Rough figures, taken from calculations and perturbed at random.

According to approximate HSE06 + spin-orbit coupling, the shift of the electron barrier for P for Si in the film (site 7, with 7 Ti and 2 Si as neighbours) at a contact of amorphous Ti0.50Si0.50 on Si, sample 17 equals about -0.05 eV.
Applied to a vacancy–gallium defect pair (v(O)–Ga(In)) in bixbyite In2O3, approximate r2SCAN gives the lowest energy found relative to the nearest pair (charge +2, 4.31 Å apart) as 0.44 eV.
Here the binding energy (positive if they attract) (Fermi level at mid-gap) for In on Ga's site next to O on As's site in zinc-blende GaAs (F-43m) is given by approximate HSE06 as -0.3 eV.
For a system consisting of iron diffusing interstitially in wurtzite BeO (q=0, unpaired electrons: 2), the approximate r2SCAN upper bound on the migration barrier (in all three dimensions) is 1.4 eV.
Based on approximate HSE06 + spin-orbit coupling, the electron barrier from the first layer into the second for the interface of GaAs0.8125P0.0625Sb0.125 with Ge (substrate: GaAs(110)) (remark: this method failed a lab check: barrier for electrons) is estimated at about 0.03 eV.
The approximate r2SCAN value of the migration barrier (in all three dimensions) for Ta migration by the interstitial mechanism in SiGe (F-43m, ordered zinc-blende, charge 0, unpaired electrons: 1) (remark: If the spin changes on the way, to 3 unpaired electrons, the barrier in r2SCAN could be as low as 2.05 eV; If the spin changes on the way, to 3 unpaired electrons, the barrier in HSE06 could be as low as 2.01 eV) is about 2.38 eV.
At the approximate r2SCAN level, the migration barrier (within the (0 0 1) plane) for gold diffusing interstitially in wurtzite BeO (q=-1) (remark: In r2SCAN a form with the displaced host atom further from the guest, or the host further rearranged, lies up to 0.3 eV below the lowest compact form) is 1.3 eV.
Our approximate HSE06 estimate of the binding energy (positive if they attract) (Fermi level at the conduction band's bottom) for a fluorine–strontium defect pair (F(i)–Sr(Zr)) in monoclinic ZrO2 (remark: Sr_Zr–F_i can rearrange into a lower defect; F_i can rearrange into a lower defect) is about 0.52 eV.
The approximate HSE06 prediction for the binding energy (positive if they attract) (between neutral defects) of a hafnium–aluminum defect pair (Hf(In)–Al(In)) in bixbyite In2O3 is about 0.13 eV.
